{"formula": "Li3Mo(NO4)2", "sg": "C2/m", "xc": "ML-r²SCAN+U", "hole mass [m0]": 7.5}
{"formula": "Mg₂Ti(CN₂)N₂", "sg": "Pm", "xc": "ML-r²SCAN+rVV10", "hole mass [m0]": 1.02}
{"formula": "NaTm(TeO₄)₂", "sg": "Pc", "xc": "ML-DFT-r2SCAN", "hole mass [m0]": 4.8}
{"formula": "Ag₂CoBr₄", "sg": "I4̄2m", "xc": "ML-r²SCAN+U+rVV10", "hole mass [m0]": 2.07}
{"formula": "Sr₇CaAl₁₆O₃₂", "sg": "I4₁32", "xc": "ML-DFT-HSE06", "hole mass [m0]": 5.4}
{"formula": "CsBaVSe₄", "sg": "P2₁/m", "xc": "ML-r²SCAN+rVV10", "hole mass [m0]": 1.13}
{"formula": "RBBF", "sg": "R32", "xc": "ML-DFT-r2SCAN", "hole mass [m0]": 3.5}
{"formula": "Rb2CeSc2Se6", "sg": "C2/m", "case": "carriers: holes", "xc": "ML-HSE06 with spin-orbit coupling where it matters, averaged at 300 K, over all directions", "average hole effective mass (HSE06) [m0]": 0.96}
{"formula": "C₁₈H₁₄ClP", "sg": "P1̄", "xc": "ML-r²SCAN+rVV10", "hole mass [m0]": 9.3}
{"formula": "Na₂PoO₃", "sg": "P321", "xc": "ML-r²SCAN+rVV10", "hole mass [m0]": 2.79}
{"formula": "Ba₂LaMoO₆", "sg": "C2/m", "xc": "ML-r²SCAN+U", "hole mass [m0]": 5.8}
{"formula": "Sr₇CaTa₄Zn₂O₂₀", "sg": "P1", "xc": "ML-DFT-r2SCAN", "hole mass [m0]": 2.14}
{"formula": "Cs₂H₂Po", "sg": "C2/c", "xc": "ML-r²SCAN+rVV10", "hole mass [m0]": 3.9}
{"formula": "Po₂Br", "sg": "Pnma", "xc": "ML-r²SCAN+rVV10", "hole mass [m0]": 0.68}
{"formula": "MgAl2Sb4I8", "sg": "P-3m1", "xc": "ML-r²SCAN+rVV10", "hole mass [m0]": 0.78}
{"formula": "Na₂TiAsO₄", "sg": "P1̄", "xc": "ML-r²SCAN+U", "hole mass [m0]": 3.22}
{"formula": "RaBiO(PO₄)", "sg": "Cc", "xc": "ML-DFT-r2SCAN", "hole mass [m0]": 2.72}
{"formula": "Cu2CaTi3O9", "sg": "Fmm2", "xc": "ML-DFT-r2SCAN", "hole mass [m0]": 3.06}
{"formula": "FrRbGeTe₃", "sg": "C2/m", "xc": "ML-r²SCAN+rVV10", "hole mass [m0]": 1.30}
{"formula": "LiVO₃·H₂O", "sg": "P2₁/m", "xc": "ML-r²SCAN+rVV10", "hole mass [m0]": 4.8}
{"formula": "AsAuO2", "sg": "P-1", "xc": "ML-DFT-r2SCAN", "hole mass [m0]": 0.75}
{"formula": "Li₂SrSe₂", "sg": "P3̄m1", "xc": "ML-r²SCAN+rVV10", "hole mass [m0]": 0.93}
{"formula": "P₂H₅AgN₂Se₅", "sg": "P2₁/c", "xc": "ML-r²SCAN+rVV10", "hole mass [m0]": 1.83}
{"formula": "KHg₃C₃Cl₅O₆", "sg": "Cmcm", "xc": "ML-DFT-r2SCAN", "hole mass [m0]": 4.1}